Approximate values: calculated results with some random noise added.

The approximate HSE06 data give the E(5+/4+) - E_VBM for Al on In's site next to N on O's site in bixbyite In2O3 (Ia-3) (remark: the host may rearrange around Al_In–N_O(+5); Al_In–N_O(+5) may not be converged; the host may rearrange around Al_In–N_O(+4)) as about 0.24 eV.
This section concerns In0.25Al0.75N/Al0.3125Ga0.6875N on GaN(10−10) (remark: this method failed a lab check: barrier for holes), whose valence band lineup (In0.25Al0.75N measured from Al0.3125Ga0.6875N) in approximate HSE06 + SOC is -0.05 eV.
Note on the largely disordered Al3Lu–a-HfO2 interface, interfacial oxygen 4.5 nm⁻² (remark: a learned potential made the glass): unrelaxed work of separation with approximate r2SCAN is 3.68 J m⁻².
For 1L-MoSi2N4/1L-ZrSeS (remark: this method failed a lab check: barrier for holes), the valence band lineup (ZrSeS measured from MoSi2N4) at the approximate r2SCAN+rVV10 with HSE06 band edges level of theory is about -0.2 eV.
For the S vacancy in 2H-tungsten disulfide, we find the approximate r2SCAN E(0/−) - E_VBM to be 0.80 eV.
Method: approximate HSE06; property: binding energy Eb ((Sc_Ga-V_N)^{+} formed from Sc_Ga^{0} + V_N^{+}, positive means attraction); structure: Sc on Ga's site next to a vacancy of N in wurtzite GaN (P63mc); value: 0.4 eV.
For a pair made of C at the N position and Hf at the Si position in beta-silicon nitride (#176), the approximate HSE06 binding energy Eb (neutral defects, positive means attraction) is about -0.09 eV.
This section concerns the hexagonal WSe2(0001)/tetragonal Cu2ZnSiTe4(110) interface, whose conduction band lineup (WSe2 measured from Cu2ZnSiTe4) in approximate r2SCAN+rVV10 with HSE06 band edges is about -0.47 eV.
As for Bi incorporated on Ge or Si sites at the boundary between the Si0.75Ge0.25 layer and the underlying Si(110) (sheet concentration of 0.6×10¹⁴ atoms/cm²) (remark: the alloy is an ordered stand-in), the energy change on moving the impurity from bulk silicon to the interface with approximate r2SCAN comes out at 0.0 eV.
